Estimated by a model fitted to DFT

Calculations on a film of cubic Ba3SnO (110) on cubic RhSi (110) with surrogate r2SCAN+rVV10 yield a work of separation of 1.4 J/m2.
Calculations on a film of tetragonal TaO2 (110) on cubic Ni (111) with surrogate r2SCAN+rVV10 yield a work of separation of 2 J/m2.